Neural-network predictions for known or invented materials (not simulated directly)

R3c Ag₃AsSe₃(112̄0) covered by Fm3̄m Cs₂TeCl₆(110) was studied in ML-r²SCAN+rVV10 with HSE06 band edges, where its valence offset (film less substrate) equals -2.39 eV.
Within ML-r²SCAN+rVV10 with HSE06 band edges, R3̄ Y₆WO₁₂(011̄2) covered by P31c Si₃N₄(101̄0) is found to have a valence offset (film less substrate) of 1.52 eV.
Fd3̄m ZnGa₂O₄(110) covered by Pnma Sr₃SiO(100), coincidence cell 2 was studied in ML-r²SCAN+rVV10 with HSE06 band edges, where its valence offset (film less substrate) equals 4.04 eV.
Pmc2₁ ScAlN₂(100) [wurtzite (11-20)] covered by Fm3̄m RbF(100) was studied in ML-r²SCAN+rVV10 with HSE06 band edges, where its valence offset (film less substrate) equals -5.09 eV.
Amm2 La₄O₄Se₃(110) covered by Fm3̄m CsH(110) was studied in ML-r²SCAN+rVV10 with HSE06 band edges, where its valence offset (film less substrate) equals -0.13 eV.
I4/mmm Bi₂O₂Se(103) covered by P3̄m1 SnSe₂(0001) was studied in ML-r²SCAN+rVV10 with HSE06 band edges, where its valence offset (film less substrate) equals -0.67 eV.
R-3m CuAlO2(01-12) on Immm CsO(011) was studied in ML-r²SCAN+rVV10 with HSE06 band edges, where its valence offset (film less substrate) equals -2.15 eV.
P4̄m2 Ga₂AsP(100) [zincblende (110)] covered by Fm3̄m HgF₂(100) was studied in ML-r²SCAN+rVV10 with HSE06 band edges, where its valence offset (film less substrate) equals -2.21 eV.
Within ML-r²SCAN+rVV10 with HSE06 band edges, P63/mmc MoSe2(0001) on I-42d CdSiAs2(110) is found to have a valence offset (film less substrate) of -0.05 eV.
Within ML-r²SCAN+rVV10 with HSE06 band edges, Pm3̄m CsHgF₃(100) covered by Pmc2₁ ScAlN₂(010) [wurtzite (10-10)] is found to have a valence offset (film less substrate) of 1.41 eV.
Within ML-r²SCAN+rVV10 with HSE06 band edges, Pnnm FeAs₂(001) covered by Pnma SrCaSn(100) is found to have a valence offset (film less substrate) of 0.34 eV.
Within ML-r²SCAN+rVV10 with HSE06 band edges, F4̄3m GaAs(110) covered by Ia3̄ Mg₃P₂(100) is found to have a valence offset (film less substrate) of -1.01 eV.
Fm3̄m PbTe(111) covered by I4/m Ba₂CaWO₆(112) was studied in ML-r²SCAN+rVV10 with HSE06 band edges, where its valence offset (film less substrate) equals -3.15 eV.
Pnma Ca₂Sn(100) covered by F4̄3m AlSb(110) was studied in ML-r²SCAN+rVV10 with HSE06 band edges, where its valence offset (film less substrate) equals -0.74 eV.
P4/nmm SrHCl(001) on Pm-3m BaZrO3(100) was studied in ML-r²SCAN+rVV10 with HSE06 band edges, where its valence offset (film less substrate) equals -0.76 eV.
Within ML-r²SCAN+rVV10 with HSE06 band edges, R32 Ga₇Te₁₀(011̄2) covered by Fm3̄m BaF₂(111) is found to have a valence offset (film less substrate) of -4.70 eV.
Within ML-r²SCAN+rVV10 with HSE06 band edges, P4₂/mnm MnO₂(110) covered by R3̄m RbTmS₂(0001) (remark: 4f levels left out) is found to have a valence offset (film less substrate) of 1.30 eV.
Within ML-r²SCAN+rVV10 with HSE06 band edges, Fm-3m BaS(100) on R-3m NaErS2(0001) (remark: 4f levels left out) is found to have a valence offset (film less substrate) of -0.02 eV.
Within ML-r²SCAN+rVV10 with HSE06 band edges, Pnma SrGd₂O₄(001) covered by F4̄3m CdTe(110) (remark: 4f levels left out) is found to have a valence offset (film less substrate) of 1.48 eV.
Within ML-r²SCAN+rVV10 with HSE06 band edges, I4₁/a BaMoO₄(001) covered by Ibam SiSe₂(110) is found to have a valence offset (film less substrate) of 1.61 eV.
P6₃/mmc InSe(0001) covered by Pnma SrV₂O₆(100) was studied in ML-r²SCAN+rVV10 with HSE06 band edges, where its valence offset (film less substrate) equals -3.75 eV.
Within ML-r²SCAN+rVV10 with HSE06 band edges, R3m BaTiO₃(112̄0) covered by R3̄ NaBiO₃(0001), coincidence cell 2 is found to have a valence offset (film less substrate) of -0.97 eV.
P3̄m1 MgBr₂(0001) covered by I4₁/amd NbBO₄(110) was studied in ML-r²SCAN+rVV10 with HSE06 band edges, where its valence offset (film less substrate) equals -1.61 eV.
P4̄m2 InGaP₂(100) [zincblende (110)] covered by R3̄m RbNdSe₂(101̄4) was studied in ML-r²SCAN+rVV10 with HSE06 band edges (remark: 4f levels left out), where its valence offset (film less substrate) equals -0.60 eV.